Rough figures, taken from calculations and perturbed at random

According to approximate HSE06, Ga substituting for Mg and the V_O defect on neighbouring sites in rock-salt MgO has an energy of the +3/+2 transition below the conduction band bottom of 4.62 eV.
According to approximate HSE06, Al occupying one Ge site next to a single O vacancy in quartz-type GeO2 has a 0/-1 level below the conduction band minimum of 1.57 eV.
At the approximate HSE06 level, a C_N substitution paired with C substituting for N in 2H-AlN (remark: C_N–C_N(+3) may not be converged) shows a distance of the +3/+2 level below the conduction band of 4.57 eV.
At the approximate HSE06 level, Cl on O's site in α-Al2O3 (remark: the host may rearrange around Cl_O(-1)) shows a ε(+1/-1) measured down from the conduction band edge of 0.66 eV.
According to approximate HSE06, the O vacancy with an empty O lattice site as its nearest neighbour in hexagonal La2O3 (remark: v_O–v_O(+4) may not be converged) has an energy of the +4/+3 transition below the conduction band bottom of 1.97 eV.
According to approximate HSE06, the Sc_Si-V_C complex in 4H-SiC has a E_C − ε(+1/0) of 2.05 eV.
According to approximate HSE06, Sc substituting for Hf directly beside Ta on the Hf sublattice in baddeleyite-type HfO2 has a transition level below conduction band (+1/0) of 4.85 eV.
According to approximate HSE06, the Mg_Si-Ti_Si complex in β-Si3N4 has a CBM-referenced depth of ε(-1/-2) of 4.56 eV.